These calculated values have been blurred a little, so none is exact.

The pair binding energy (neutral defects, energy released on pairing) that approximate DFT-HSE06 assigns to the fluorine–nitrogen complex (FO–NO) in rutile GeO2 (P4_2/mnm) is 2.1 eV.
In approximate DFT-HSE06, the pair binding energy (neutral defects, energy released on pairing) associated with the zinc–vacancy complex (ZnGa–VGa) in ZnGaInO4 (P2/m, compositionally ordered alloy) (remark: the host may rearrange around Zn_Ga–v_Ga(0); the host may rearrange around v_Ga(0); v_Ga can rearrange into a lower defect) is about 1.94 eV.
For the yttrium–vacancy complex (YHf–VO) in hafnon (HfSiO4), the approximate DFT-HSE06 pair binding energy (neutral defects, energy released on pairing) is 3.48 eV.
In the case of a scandium-for-silicon substitution paired with a vanadium-for-silicon substitution in 4H-SiC, the pair binding energy (neutral defects, energy released on pairing) from approximate DFT-HSE06 is about 1.56 eV.
Method: approximate DFT-HSE06; property: pair binding energy (neutral defects, energy released on pairing); structure: the antimony–fluorine complex (Sb_Si–F_i) in diamond cubic Si; value: about 1.05 eV.
The approximate DFT-HSE06 prediction for the pair binding energy (neutral defects, energy released on pairing) of Mg on C's site next to interstitial H in C (Fd-3m) is 3.71 eV.
For the calcium–vacancy complex (CaAl–VN) in wurtzite AlN (P6_3mc), the approximate DFT-HSE06 pair binding energy (neutral defects, energy released on pairing) is 4.8 eV.
Entry for W on Hf's site next to interstitial O in monoclinic HfO2 (P21/c): approximate DFT-HSE06 pair binding energy (neutral defects, energy released on pairing) = 2.51 eV.
